crystal & theory & free energy of segregation to grain boundaries [eV] \\
\hline
silver containing dissolved oxygen at 400 kelvin & ML-r2SCAN meta-GGA & -0.4 \\
nickel containing dissolved bismuth at 650 kelvin & ML-r2SCAN meta-GGA & -1.1 \\